Estimates from a network trained on simulations (not calculations).

Within ML-r²SCAN, Ca15Hg7As2P14 in P1 is found to have a real part of the refractive index of 3.24.
Gd2Sn2S7 in Cmmm was studied in ML-HSE, where its real part of the refractive index equals 2.65.
Within ML-r²SCANh, of the electrons alone, at long wavelengths, Al2GeS in I-42d is found to have a real part of the refractive index of 2.93.
K7Sr14Au4BrCl38 in P-3 was studied in ML-r²SCAN and r²SCAN+rVV10, where its real part of the refractive index equals 1.659.